Estimates from a network trained on simulations for possibly hypothetical materials:

Calculations on CaBi2ZrO6 (R3) with ML-r2SCAN meta-GGA (remark: without LO-TO splitting) yield a top zone-centre optical mode of 646 1/cm.